Approximate values from a learned model for materials that may not exist (not first-principles results):

Calculations on Si–Sb–Te glass (36 at.% Si, 12 at.% Sb and 52 at.% Te) with an ML model of a learned potential yield a ρ of 4.48 g/cc.

With an ML model of a learned potential, we obtain for scandium aluminum yttrium oxide glass (Al/(Sc+Al+Y) = 0.34, Y/(Sc+Al+Y) = 0.27) a ρ of 4.00 g/cc.

Calculations on Mg0.62Si0.24Al0.14Ox glass with an ML model of a learned potential yield a ρ of 2.81 g/cc.

With an ML model of a learned potential, we obtain for Ge–Si–Sb–Te–S glass (37 at.% Ge, 25 at.% Si, 4 at.% Sb, 22 at.% Te and 12 at.% S) a ρ of 4.32 g/cc.

With an ML model of a learned potential, we obtain for Sb–Te–Se glass (41 at.% Sb, 31 at.% Te and 28 at.% Se) a ρ of 5.64 g/cc.

Calculations on La0.53Mg0.3Si0.17Ox glass with an ML model of a learned potential yield a ρ of 5.01 g/cc.

Calculations on La-Si-O-N glass (cation ratio La:Si = 58:42, N/(N+O) = 0.32) with an ML model of a learned potential yield a ρ of 5.13 g/cc.

With an ML model of a learned potential, we obtain for amorphous Si17Sb4Te55Se24 a ρ of 4.62 g/cc.

Calculations on As–Te–Se glass (73 at.% As, 23 at.% Te and 4 at.% Se) with an ML model of a learned potential yield a ρ of 4.96 g/cc.

Calculations on Si0.54Mg0.46Ox glass with an ML model of a learned potential yield a ρ of 2.56 g/cc.

Calculations on amorphous Si21Ga10S62Te7 with an ML model of a learned potential yield a ρ of 2.30 g/cc.

Calculations on amorphous Si78Al17Y5 oxide with an ML model of a learned potential yield a ρ of 2.38 g/cc.

Calculations on Ge–Si–Te–Se glass (37 at.% Ge, 18 at.% Si, 4 at.% Te and 41 at.% Se) with an ML model of a learned potential yield a ρ of 4.13 g/cc.

With an ML model of a learned potential, we obtain for Si0.56Y0.32Ta0.12Ox glass a ρ of 3.90 g/cc.

With an ML model of a learned potential, we obtain for As–Sb–Se glass (11 at.% As, 12 at.% Sb and 77 at.% Se) a ρ of 4.54 g/cc.

With an ML model of a learned potential, we obtain for silicon titanium oxide glass (Ti/(Si+Ti) = 0.11) a ρ of 2.23 g/cc.

Calculations on amorphous Sc62S38 oxide with an ML model of a learned potential yield a ρ of 3.42 g/cc.

Calculations on amorphous Ge31B19Si10Se30S10 with an ML model of a learned potential yield a ρ of 3.79 g/cc.

With an ML model of a learned potential, we obtain for As–Te–Se glass (50 at.% As, 35 at.% Te and 15 at.% Se) a ρ of 5.00 g/cc.

With an ML model of a learned potential, we obtain for Si-Ta-La-O-N glass (cation ratio Si:Ta:La = 54:38:8, N/(N+O) = 0.19) a ρ of 4.79 g/cc.

With an ML model of a learned potential, we obtain for Si-Ta-Sc-O-N glass (cation ratio Si:Ta:Sc = 50:46:4, N/(N+O) = 0.32) a ρ of 5.13 g/cc.

Calculations on B0.48Y0.33Ta0.19Ox glass with an ML model of a learned potential yield a ρ of 4.78 g/cc.

With an ML model of a learned potential, we obtain for amorphous Ge29Sb17Te49S5 a ρ of 5.55 g/cc.

With an ML model of a learned potential, we obtain for Ga–Si–Te glass (9 at.% Ga, 11 at.% Si and 80 at.% Te) a ρ of 5.15 g/cc.